Surrogate-model predictions

hexagonal zinc sulfide (10-10) [4H polytype]/orthorhombic Y3TaO7(110) junction
functional: surrogate r2SCAN+rVV10
work of separation (WoS): 1.05 J/m2

hexagonal tantalum disilicide (0001)/orthorhombic iron diphosphide (101) junction
functional: surrogate r2SCAN+rVV10
remark: this method failed a lab check: work of separation
work of separation (WoS): 3.36 J/m2

barium(110) bonded to sodium fluoride (001)
functional: surrogate r2SCAN+rVV10
remark: this method failed a lab check: a work of adhesion's change between two substrates
interfacial cleavage energy: 0.23 J/m2

fcc cobalt(110)/orthorhombic BaPd(010) junction
functional: surrogate r2SCAN+rVV10
work of separation (WoS): 1.7 J/m2

Fm-3m Ir(111) on P-3m1 CaMg2Bi2(0001)
functional: surrogate r2SCAN+rVV10
remark: this method failed a lab check: work of separation
work of separation (WoS): 2.2 J/m2

cubic hafnium nitride (100)/L10 platinum manganese (001) junction
functional: surrogate r2SCAN+rVV10
work of separation (WoS): 2.75 J/m2

Pt3Sn(111) on TiO2(101) (anatase structure)
functional: surrogate r2SCAN+rVV10
remark: this method failed a lab check: a work of adhesion's change between two substrates
interfacial cleavage energy: 0.74 J/m2

cubic MgAu(111)/hexagonal tungsten disulfide (0001) junction
functional: surrogate r2SCAN+rVV10
remark: this method failed a lab check: work of separation
work of separation (WoS): 0.74 J/m2